Crystal  Symmetry  Method  r²SCAN energy gap with spin-orbit interaction [eV]
AcBiF8Li2  Pmmm  ML-r2SCAN + SOC  4.7